ML-HSE06+D3 predicts that KMgSb (P4/nmm) has a predicted VBM–CBM gap of 1.8 eV.
ML-HSE06 predicts that triclinic ordered ZnSbBr<sub>0.5</sub>Cl<sub>0.5</sub>O<sub>3</sub> (No. 2) has a predicted VBM–CBM gap of 3.0 eV.
ML-HSE06 gives monoclinic Sr<sub>3</sub>Ca<sub>2</sub>Bi<sub>4</sub> (No. 14) a predicted VBM–CBM gap of 0.3 eV.
ML-HSE06 gives monoclinic Fr<sub>3</sub>CsSi<sub>2</sub>B<sub>8</sub>O<sub>18</sub> (No. 4) a predicted VBM–CBM gap of 6.3 eV.
ML-HSE06 predicts that triclinic Tl<sub>2</sub>O<sub>3</sub>NH<sub>3</sub> (No. 1) has a predicted VBM–CBM gap of 2.3 eV.
ML-HSE06 gives orthorhombic CaCdBa(SeO<sub>4</sub>)F<sub>4</sub> (No. 51) a predicted VBM–CBM gap of 5.2 eV.
ML-HSE06 predicts that CsScTeSe (P21/m) has a predicted VBM–CBM gap of 1.6 eV.
ML-HSE06 gives tetragonal Sr<sub>2</sub>YSb<sub>3</sub>O<sub>8</sub> (No. 123) a predicted VBM–CBM gap of 0.8 eV.